{"compound": "C6H4N2O5", "space_group": "P2_12_12_1", "method": "ML-r2SCAN+rVV10", "hole mass [m_0]": 8}
{"compound": "C2H12FN6O3P", "space_group": "Cm", "method": "ML-r2SCAN+rVV10", "hole mass [m_0]": 8}